Rough figures, taken from calculations and perturbed at random

4H-silicon carbide (space group P6_3mc, hexagonal), hydrogen-phosphorus pair (H_i–P_C)
functional: approximate HSE06
binding energy for neutral defects (energy cost of separating the pair): 3.29 eV

corundum (aluminum oxide), oxygen divacancy (Va_O–Va_O)
functional: approximate HSE06
binding energy for (Va_O–Va_O)^-1 formed from Va_O^-1 + Va_O^0 (energy cost of separating the pair): 0.9 eV

wurtzite gallium(III) nitride (space group P6_3mc, hexagonal), silicon-lithium pair (Si_Ga–Li_Ga)
functional: approximate HSE06
binding energy for neutral defects (energy cost of separating the pair): 2.97 eV

HZO (space group Pc, monoclinic), hydrogen-tungsten pair (H_i–W_Hf), chemically ordered alloy
functional: approximate HSE06
remark: some electrons of W_Hf–H_i(-3) may be the host's own; some electrons of W_Hf–H_i(-5) may be the host's own; W_Hf–H_i(-5) may not be converged; the host may rearrange around W_Hf–H_i(-5)
(−5/−3) transition level above the valence band: 5.39 eV

quartz (silicon dioxide) (space group P3_221, trigonal), hydrogen-gallium pair (H_i–Ga_Si)
functional: approximate HSE06
binding energy for (Ga_Si–H_i)^+1 formed from Ga_Si^0 + H_i^+1 (energy cost of separating the pair): 0.65 eV

diamond cubic silicon (space group Fd-3m, cubic), selenium-indium pair (Se_Si–In_Si)
functional: approximate HSE06
(0/+1) donor level above the valence band: 1.25 eV

HfO2 (space group Pca21), Sr on Hf's site next to Sr on Hf's site
functional: approximate HSE06
binding energy for (Sr_Hf–Sr_Hf)^0 formed from Sr_Hf^0 + Sr_Hf^0 (energy cost of separating the pair): -0.1 eV